Estimates, from a fitted model

Columns: ML-estimated lattice constant a [angstroms]; ML-estimated Debye temperature [K]; ML-estimated ΔH_f [eV/atom]
BaCuFe$_{0.8}$O$_{4.95}$TbZn$_{0.2}$ (P4mm) 3.83, 383, -2.48
Cu2 Er1 P2 (I4/mmm) 3.88, 338, -0.79
Ag1 Ge1 Si1 (R3m) 4.57, 290, 0.09
La2 S1 Te2 (R-3m) 4.85, 207, -2.02
Cs$_{3}$Sb$_{0.7}$As$_{0.3}$ (Fm-3m) 10.8, 106, -0.53
Gd2Ga (P63/mmc) 5.35, 215, -0.53
Sc4P6O (P63mc) 7.0, 453, -1.56
Fe1 Rh1 Sb1 (F-43m) 5.58, 277, -0.29
Ba2 C1 Cl3 Hf1 N2 (Fd-3m) 10.2, 213, -1.90
Ga3 Mn1 (Pm-3m) 4.91, 357, -0.16
Au3 C6 Mn1 N6 Rb1 (P312) 6.8, 167, 0.18
Au2 Er2 Sb1 (P4$_{2}$/mnm) 7.2, 206, -0.93
RbLiZnS2 (I4/mmm) 4.17, 297, -1.35
Al2 Pb17 (R-3m) 8.7, 96.2, -0.01
Ca$_{0.95}$Si$_{0.05}$AgO$_{2}$ (R-3m) 4.50, 335, -1.81
Zn$_{3}$Bi$_{1.99}$Te$_{0.01}$ (P-3m1) 5.58, 155, -0.02
CeSbIn5 (P4/mmm) 4.80, 178, -0.41
Cr1 Ni1 Sb1 (F-43m) 6.08, 327, -0.20
Fe1 Mn1 Na1 (P-62m) 5.32, 289, 0.18
Al4 As2 Ga1 (Fd-3m) 11.0, 340, -0.25
Co3 Ta2 Y1 (P6/mmm) 5.45, 316, -0.23
As1 Ca1 Mn9 (R-3m) 6.7, 368, -0.21
Ge2 Pd1 Sm1 (I4/mmm) 4.52, 292, -0.84
Co1 H5 Yb2 (P4/ncc) 5.56, 337, -0.57
Cu$_{2.9}$Ag$_{0.1}$SbSe$_{4}$ (I-42m) 5.74, 234, -0.22
O9 Rh2 Ru1 Sr3 (R3m) 5.37, 364, -1.99
Tm2Zr2O7 (P41212) 9.2, 511, -3.85
Cd2Ge (Fm-3m) 6.9, 230, 0.01
Ruddlesden–Popper Dy$_{2}$Ti$_{2}$O$_{5}$S$_{2}$ 3.78, 406, -3.19
Ga4 H4 I1 N1 Se6 (P6/mmm) 7.6, 198, -0.53
K$_{0.32}$Sr$_{0.68}$Fe$_{2}$As$_{2}$ (I4/mmm) 3.91, 266, -0.53
AgHfFe2Si2 (I-42d) 6.6, 397, -0.42